Read every value below as a machine-learned estimate of what the stated method would give, not as a calculation or measurement. Some random noise has been added.

According to surrogate r2SCAN, the solute segregation energy (energy with the dopant at its preferred interface site less that with it in the semiconductor) for Be occupying one Si site in the interfacial region of Zr3Ga2/Si(001) (remark: an idealized interface) equals -2.24 eV.
For reference, the surrogate HSE06 binding energy (cost of moving the two defects far apart, all species neutral) for the nearest-neighbour configuration of interstitial Ag and S substituting for O in bixbyite Sc2O3 is 0.07 eV.
For the relaxed work of adhesion for the interface between Cu(111) and TiO2(110) (rutile structure) containing 3.9 B atoms per square nanometre (remark: this method failed a lab check: a work of adhesion's change between two substrates), the surrogate r2SCAN+rVV10 value is 1.5 J/m².
According to surrogate HSE06, the attachment energy (one extra neutral interstitial joining a neutral cluster, positive if bound) for the vanadium interstitial held at a cluster of three C substituted next to a vacancy in silicon equals 4.06 eV.
At the surrogate r2SCAN level, the interface segregation energy (lowest-energy interface site minus semiconductor bulk site) for the Be-on-Si substitution where HfNi2Si2 meets Si(111) (remark: an idealized interface) is about -1.53 eV.
Surrogate r2SCAN puts the segregation energy (negative when the best interface site is more stable than a site inside the semiconductor) for substitutional Be at the buried interface of YIn3-covered Si(001) (remark: an idealized interface) at -2.0 eV.
Surrogate HSE06 puts the pair binding energy (energy of the isolated neutral defects minus that of the neutral pair) for the first-neighbour pair formed by the Ru_Hf substitutional defect and a single Ag interstitial in polar orthorhombic HfO2 at 5.3 eV.
